Surrogate-model predictions (not first-principles results):

When orthorhombic Ca3H18Ir2Pt [#29] is calculated with ML-HSE06, the optical dielectric constant is 4.29.